Estimated by a model fitted to DFT

Task: estimate the ML-estimated r2SCAN+rVV10 result for P-4m2 AlGaAs2(100) [zincblende (110)] on Pnma PrScO3(001).
Answer: work of separation 1.9 J m⁻²

Task: estimate the ML-estimated r2SCAN+rVV10 result for Pm-3m NdHg(111) on P63mc AlN(0001)B (remark: this method failed a lab check: work of separation).
Answer: work of separation 2.6 J m⁻²

Task: estimate the ML-estimated r2SCAN+rVV10 result for orthorhombic perovskite NdScO3 (100) on a cubic MgAl2O4 (110) substrate.
Answer: work of separation 2.8 J m⁻²

Q: What does ML-estimated r2SCAN+rVV10 give for the ReB2 (11−20)/Tl (0001) interface (remark: this method has passed no lab check, and failed one on pairs that react)?
A: The work of separation is 2 J m⁻².

Q: What does ML-estimated r2SCAN+rVV10 give for tetragonal AlInP2 (001) [zincblende (100)] on a cubic SrTiO3 (110) substrate?
A: The work of separation is 0.8 J m⁻².

Task: estimate the ML-estimated r2SCAN+rVV10 result for cubic CoSi2 (111) on a hexagonal Sr (10-11) substrate.
Answer: work of separation 2.2 J m⁻²

Task: estimate the ML-estimated r2SCAN+rVV10 result for cubic Fe (110) on a cubic Cu3NbSe4 (110) substrate (remark: this method failed a lab check: work of separation).
Answer: work of separation 1.2 J m⁻²

Q: What does ML-estimated r2SCAN+rVV10 give for the VC (001)/Ni (111) interface (remark: this method has passed no lab check, and failed one on pairs that react)?
A: The work of separation is 3.4 J m⁻².

Task: estimate the ML-estimated r2SCAN+rVV10 result for hexagonal Tc (10-11) on an orthorhombic TcP3 (100) substrate (remark: this method failed a lab check: work of separation).
Answer: work of separation 4.1 J m⁻²

Task: estimate the ML-estimated r2SCAN+rVV10 result for rhombohedral NiS (11-20) on a tetragonal LaOCl (001) substrate (remark: this method failed a lab check: work of separation).
Answer: work of separation 0.3 J m⁻²

Task: estimate the ML-estimated r2SCAN+rVV10 result for hexagonal C (0001) on a rhombohedral Sr2NBr (10-14) substrate (remark: this method failed a lab check: work of separation).
Answer: work of separation 0.3 J m⁻²

Q: What does ML-estimated r2SCAN+rVV10 give for C2/c MgGeO3(11-1) on Fm-3m Na2O(111)?
A: The work of separation is 1.3 J m⁻².

Task: estimate the ML-estimated r2SCAN+rVV10 result for P63/mmc Ti3Al(0001) on Im-3m V(100).
Answer: work of separation 3.9 J m⁻²

Task: estimate the ML-estimated r2SCAN+rVV10 result for P4/nmm BiOBr(001) on Pnma SrHfO3(010).
Answer: work of separation 0.6 J m⁻²

Q: What does ML-estimated r2SCAN+rVV10 give for R3c BiAlO3(11-20) on Pm-3m SrMnO3(110)?
A: The work of separation is 3.1 J m⁻².

Q: What does ML-estimated r2SCAN+rVV10 give for L12 VRh3 (100) on an orthorhombic perovskite YScO3 (001) substrate (remark: this method failed a lab check: work of separation)?
A: The work of separation is 2.4 J m⁻².

Task: estimate the ML-estimated r2SCAN+rVV10 result for the LaAlO3 (10−10)/Cd (0001) interface (remark: this method failed a lab check: a work of adhesion's change between two substrates).
Answer: work of separation 0.5 J m⁻²

Q: What does ML-estimated r2SCAN+rVV10 give for cubic Ca (111) on a monoclinic Nb2Se (001) substrate?
A: The work of separation is 1.4 J m⁻².

Q: What does ML-estimated r2SCAN+rVV10 give for hexagonal Ta2AlC (0001) on an α-W (100) substrate?
A: The work of separation is 5.7 J m⁻².

Task: estimate the ML-estimated r2SCAN+rVV10 result for orthorhombic Ir3Si4 (100) on a tetragonal Ba2ZrO4 (001) substrate (remark: this method failed a lab check: work of separation).
Answer: work of separation 1 J m⁻²

Task: estimate the ML-estimated r2SCAN+rVV10 result for cubic TaIr3 (111) on a monoclinic SrGa4O7 (100) substrate (remark: this method failed a lab check: work of separation).
Answer: work of separation 2.5 J m⁻²

Task: estimate the ML-estimated r2SCAN+rVV10 result for orthorhombic Nb2C (100) on a rhombohedral RbNdS2 (10-11) substrate (remark: this method failed a lab check: work of separation).
Answer: work of separation 1.2 J m⁻²

Q: What does ML-estimated r2SCAN+rVV10 give for orthorhombic Ba2In2O5 (100) on an orthorhombic GeS (100) substrate?
A: The work of separation is 1.1 J m⁻².

Task: estimate the ML-estimated r2SCAN+rVV10 result for body-centered cubic Li (110) on a hexagonal Al5C3N (0001) substrate (remark: this method failed a lab check: work of separation).
Answer: work of separation 0.9 J m⁻²

Q: What does ML-estimated r2SCAN+rVV10 give for cubic LiBr (110) on a rhombohedral Ga2O3 (01-12) substrate?
A: The work of separation is 0.6 J m⁻².

Q: What does ML-estimated r2SCAN+rVV10 give for the B-terminated MgB2 (0001)/Pd (001) interface (remark: this method has passed no lab check, and failed one on pairs that react)?
A: The work of separation is 4.4 J m⁻².

Task: estimate the ML-estimated r2SCAN+rVV10 result for cubic CaF2 (110) on an orthorhombic perovskite BaTiO3 (100) substrate.
Answer: work of separation 1.1 J m⁻²

Q: What does ML-estimated r2SCAN+rVV10 give for hexagonal NbSi2 (0001) on a trigonal SrMg2N2 (0001) substrate (remark: this method failed a lab check: work of separation)?
A: The work of separation is 1.6 J m⁻².

Task: estimate the ML-estimated r2SCAN+rVV10 result for B1 KF (100) on a monoclinic HfSe3 (101) substrate.
Answer: work of separation 0.2 J m⁻²

Task: estimate the ML-estimated r2SCAN+rVV10 result for A15 W (100) on a face-centered cubic Ni (110) substrate.
Answer: work of separation 5.3 J m⁻²

Q: What does ML-estimated r2SCAN+rVV10 give for I-43m Pd16S7(110) on Immm RbO(011) (remark: this method failed a lab check: work of separation)?
A: The work of separation is 0.8 J m⁻².

Q: What does ML-estimated r2SCAN+rVV10 give for hexagonal La (0001) on a trigonal IrGe4 (10-11) substrate?
A: The work of separation is 2.9 J m⁻².